Hf$_{0.8}$Si$_{0.2}$O$_{1.22}$N$_{0.52}$/Si interface | ML-r²SCAN with hybrid band edges (remark: a learned potential made the glass; this method failed a lab check) | electron barrier 1.18 eV
TaRh$_{3}$/Ge(110) interface | ML-r²SCAN with HSE06 band edges (remark: this method failed a lab check) | electron barrier 0.58 eV
LaScO3/BaSn0.75Ge0.25O3 on LaInO3(001) | an ML model of a dielectric-dependent hybrid with spin–orbit coupling (remark: this method failed a lab check) | electron barrier from the first layer into the second -4.00 eV
Hf2Rh6Ni in P4/mmm | ML-DFT-r2SCAN | formation energy -0.63 eV/atom
Ir(001)/La$_{2}$SiO$_{5}$(−101) (X1 oxyorthosilicate structure) stack | ML-r²SCAN+rVV10 with HSE06 band edges | electron barrier 3.43 eV
SrLa$_{2}$In$_{2}$(211) surface in P4/mbm | ML-DFT-r2SCAN | work function 3.04 eV
BaV$_{2}$WO$_{8}$ in P2$_{1}$/c, antisite vanadium on the W sublattice | ML-r²SCAN with HSE06 band edges (remark: further charges may be stable) | transition level above valence band (+1/0) 0.83 eV
glassy Al$_{11}$Zr$_{11}$Se$_{78}$ | ML-r²SCAN+rVV10 (remark: a learned potential made the glass) | density 4.33 g/cm³
Cs$_{3}$Al$_{4}$Cu$_{3}$B$_{2}$Se$_{12}$ in P3 | ML-DFT-HSE06 | electronic permittivity 4.73
glassy Sb$_{8}$Ge$_{14}$Se$_{67}$Si$_{11}$ | ML-DFT-HSE06 (remark: a learned potential made the glass) | estimated gap without tail states 2.37 eV
amorphous Al46La27Ta19Sb8 oxide | ML-DFT-r2SCAN (remark: a learned potential made the glass) | formation energy -3.18 eV/atom
Rb$_{3}$Sc$_{2}$BiS$_{6}$ in C2/m | ML-DFT-r2SCAN | hole mass 1.42 m_e
AsPS$_{2}$O$_{11}$ in C2 | ML-r²SCAN+rVV10 | formation energy -1.45 eV/atom
Rh$_{2}$SbTe$_{3}$ in Pc, neutral Te vacancy ($\mathrm{V_{Te}}$), tellurium-rich environment | ML-DFT-r2SCAN | formation energy 2.44 eV
BeAl$_{2}$SiN$_{4}$ in I-42m | ML-DFT-PBEsol | shear modulus 143 GPa
AuAl$_{2}$(111)/ML phosphorene junction | ML-r²SCAN+rVV10 | unrelaxed work of separation 1.03 J/m²